Machine-learning estimates for possibly hypothetical materials.

With ML-r²SCAN+rVV10, we obtain for Ba8P5Cl (space group P1) an isotope-pure κ<sub>ph</sub> at T = 300 K, averaged over directions (BTE, r2SCAN) of 0.87 W/mK.
With ML-r2SCAN meta-GGA, we obtain for v<sub>Sr</sub><sup>×</sup> in Sr<sub>2</sub>Sn<sub>3</sub>O<sub>8</sub> (space group C2/m) (Sr-rich) an E<sub>form</sub> of 11.04 eV.
With ML-r2SCAN meta-GGA, we obtain for the Re_Co + Co_Re antisite pair in ReCo<sub>3</sub> (space group Pm-3m) (charge: 0) an antisite pair formation energy (nearby sites) of 0.98 eV.
With ML-r²SCAN+rVV10, we obtain for Ta(110) on TaN-ended Ta2N(11−21) (ε-Fe2N structure) (remark: this method failed a lab check) a work of separation W<sub>sep</sub> of 4.53 J m⁻².
Calculations on Na<sub>3</sub>Mg<sub>2</sub>AlAs<sub>3</sub>Pd<sub>7</sub> (space group C2/m) with ML-HSE06 hybrid DFT yield an estimated VBM–CBM gap of 0.00 eV.
With ML-r²SCAN+rVV10, we obtain for glassy GeSbSe (atomic ratio Ge:Sb:Se = 34:29:37) (remark: a learned potential made the glass) a ρ of 5.24 g/cm³.
With ML-r²SCAN with HSE06 band edges, we obtain for YIn/ZnSe(001) (remark: this method failed a lab check) a Schottky barrier to the conduction band of 0.44 eV.
With ML-r²SCAN with HSE06 band edges, we obtain for LaS/AlN(10-10) (remark: this method failed a lab check) a Schottky barrier to the conduction band of 2.06 eV.
Calculations on Mg<sub>3</sub>Ga<sub>2</sub>Pt<sub>2</sub> (space group C2/c) with ML-r2SCAN meta-GGA yield an estimated VBM–CBM gap of 0.00 eV.
With ML-r2SCAN meta-GGA, we obtain for Rh3Sn2Bi (space group P6mm) an estimated VBM–CBM gap of 0.00 eV.
Calculations on the Bi_Ga + Ga_Bi antisite pair in BiGa<sub>2</sub>O<sub>5</sub> (space group Pmc2<sub>1</sub>) (charge: 0) with ML-r²SCAN+U yield an antisite pair formation energy (nearby sites) of 1.26 eV.
With ML-r²SCAN+rVV10, we obtain for the (001) surface of GdPuTe6 (space group Amm2) a γ<sub>surf</sub> of 0.20 J m⁻².
With ML-r2SCAN meta-GGA, we obtain for AlTc on amorphous HfO2 with 4.5 O/nm² between them (remark: a learned potential made the glass) a rigid work of separation of 3.23 J m⁻².
Calculations on hexagonal ZnO(10-10) on a tetragonal ZnGa<sub>2</sub>S<sub>4</sub>(100) substrate, fit 2 with ML-r²SCAN+rVV10 with HSE06 band edges yield a band offset VBM(film) − VBM(substrate) of 0.69 eV.
With ML-r²SCAN, from the Fermi surface, we obtain for Mg8Ti3TaCO7N4 (space group P63mc) a directionally averaged Drude plasma energy of 2.08 eV.
Calculations on SrLaAgSe<sub>2</sub>S (space group Cmcm) with ML-r2SCAN meta-GGA yield an electronic dielectric permittivity ε<sub>el</sub> (r2SCAN meta-GGA) of 6.33.
Calculations on glassy Al<sub>22.8</sub>Si<sub>17.9</sub>O<sub>37.3</sub>N<sub>21.9</sub> with ML-r²SCAN+rVV10 (remark: a learned potential made the glass) yield an elastic modulus of 168 GPa.
With ML-r2SCAN meta-GGA, we obtain for v<sub>Cl</sub><sup>×</sup> in Li<sub>6</sub>Ta<sub>3</sub>Cl<sub>13</sub> (space group Fm-3m) (Cl-rich) an E<sub>form</sub> of 3.96 eV.
Calculations on RbNa<sub>2</sub>TcO<sub>4</sub> (space group I-42m) with ML-r2SCAN meta-GGA yield a hole effective mass m<sub>h</sub>* of 8.8 m₀.
Calculations on Ca<sub>5</sub>Ni<sub>2</sub>Ga<sub>5</sub> (space group C2/m) with ML-r2SCAN meta-GGA yield an estimated VBM–CBM gap of 0.00 eV.
With ML-r²SCANh, we obtain for Nd2Te3O12 (space group C2/c) an electronic contribution to the dielectric constant of 3.55.
Calculations on Rb10Se3Br4 (space group I4/mmm) with ML-r²SCAN+rVV10 yield a hole effective mass m<sub>h</sub>* of 4.7 m₀.
With ML-r²SCAN+rVV10 with HSE06 band edges, we obtain for I4/mmm BaO2(001) on Pnma BaI2(100) a band offset VBM(film) − VBM(substrate) of 0.96 eV.
With ML-r2SCAN meta-GGA, we obtain for the (001) surface of Sc<sub>2</sub>SeS<sub>2</sub> (space group C2/m) a VBM depth below vacuum of 6.23 eV.
With ML-r²SCAN+rVV10, we obtain for K2MgGeSe3S (space group I-42m) a bulk modulus B<sub>0</sub> of 28.3 GPa.
Calculations on Ta<sub>2</sub>CuZn (space group P4mm) with ML-r2SCAN meta-GGA yield a formation energy from the elements of -0.01 eV/atom.
Calculations on KLiPuO<sub>3</sub> (space group P2<sub>1</sub>/m) with ML-r2SCAN meta-GGA yield a hole effective mass m<sub>h</sub>* of 7.3 m₀.
With ML-r2SCAN meta-GGA, we obtain for La<sub>6</sub>NiRu<sub>2</sub> (space group C2/m) a plasma frequency ω<sub>p</sub> of 2.73 eV.
With ML-r2SCAN meta-GGA, we obtain for NbTeS<sub>4</sub> (space group Cmc2<sub>1</sub>) a G of 13.1 GPa.
With ML-r²SCAN+rVV10, we obtain for C<sub>21</sub>H<sub>14</sub>BrNO (space group P-1) a m<sub>e</sub>* of 6.6 m₀.
With ML-r2SCAN meta-GGA, we obtain for VFe<sub>4</sub>Ga (space group Cmmm) a plasma frequency ω<sub>p</sub> of 3.91 eV.
With ML-r2SCAN meta-GGA, we obtain for v<sub>N</sub><sup>×</sup> in In<sub>2</sub>Mo<sub>2</sub>N<sub>3</sub> (space group P-6m2) (N-rich) an E<sub>form</sub> of 1.55 eV.